Surrogate-model predictions

{"compound": "In2O3", "space_group": "Ia-3", "system": "carbon hopping via vacancies, bixbyite, on O's site, paired with a vacancy of O, charge 0", "method": "ML-estimated HSE06", "diffusion barrier [eV]": 1.99}
{"compound": "zinc-blende GaAs", "space_group": "F-43m", "system": "nearest-neighbour configuration of the Mo-on-Ga substitution and Te substituting for As", "method": "estimated HSE06", "Fermi-level-dependent binding energy at the valence band's top [eV]": -0.4}